# Approximate values from a learned model for materials that may not exist (not first-principles results)

[ML-HSE06] amorphous Si0.56La0.44OxNy (N/(N+O) = 0.3) (remark: a learned potential made the glass): estimated bandgap with tail states = 4.3 eV